Approximate values from a learned model for known or invented materials (not simulated directly)

Formula & Symmetry & Case & Method & Remark & Result \\
\hline
orthorhombic Al$_6$Ag$_6$Y & Immm, No. 71 & - & ML-r²SCAN & - & formation enthalpy -0.20 eV atom⁻¹ \\
monoclinic tin sesquioxide & C2/m, No. 12 & - & ML-r²SCAN & - & isotopically pure average lattice thermal conductivity at 300 K (r2SCAN, BTE) 12.1 W/(m·K) \\
(110)-oriented orthorhombic PtCs$_4$Te surface & Pmn2$_1$, No. 31 & - & ML-r2SCAN+rVV10 & - & ionization potential 2.63 eV \\
1L PbI$_2$ supported on Rh (100) & - & - & ML-r2SCAN+rVV10 & - & unrelaxed work of adhesion 1.95 J m⁻² \\
I$\bar{4}$2d CuAlTe$_2$ (110) with a F$\bar{4}$3m AlAs (110) overlayer & - & - & ML-r2SCAN+rVV10 with HSE06 band edges & - & barrier height for holes going from AlAs to CuAlTe$_2$ -0.38 eV \\
monoclinic lead molybdate & P2/c, No. 13 & - & ML-G0W0 with spin-orbit coupling & - & predicted energy gap 3.36 eV \\
CuPd (110)/baddeleyite-structured HfO$_2$ (001) interface & - & - & ML-r2SCAN+rVV10 & this method failed a lab check & reversible work per unit area to separate the interface into two free surfaces 1.41 J m⁻² \\
SrTiO3 & Imma & - & ML-r²SCAN & - & average linear thermal expansion coefficient at 300 K 10.7 ppm/K \\
cubic MgCs$_6$Br$_6$H$_2$ & Fm$\bar{3}$m, No. 225 & - & ML-DD-RSH-CAM with spin-orbit coupling & - & predicted energy gap 6.44 eV \\
(100)-oriented triclinic Cu$_3$Ge$_2$Ta$_2$O$_{12}$ surface & P$\bar{1}$, No. 2 & - & ML-r2SCAN+U & - & ionization potential 7.00 eV \\
P4$_2$/mnm MoO$_2$ (100)/C2/m MgNb$_2$O$_6$ (001), coincidence cell 2 & - & - & ML-r2SCAN+rVV10 with HSE06 band edges & this method failed a lab check & n-type SBH 2.11 eV \\
monoclinic GaCs$_5$KAs$_3$ & C2/m, No. 12 & - & ML-HSE06 & - & predicted energy gap 1.09 eV \\
triclinic WCr$_{12}$HfO$_{21}$ & P$\bar{1}$, No. 2 & - & ML-r2SCAN+U & - & B$_0$ 216 GPa \\
La8As3Te4Se & R-3m & - & ML-r2SCAN+rVV10 & - & B$_0$ 66 GPa \\
tetragonal TcSr$_2$O$_4$ & I4/mmm, No. 139 & - & ML-r²SCAN & - & average linear thermal expansion coefficient at 300 K 8.5 ppm/K \\
NiAu2 & Cmce & Au and Ni on each other's sites, charge: 0 & ML-r²SCAN & - & swap energy ΔE$_{swap}$ for two nearby atoms 0.20 eV \\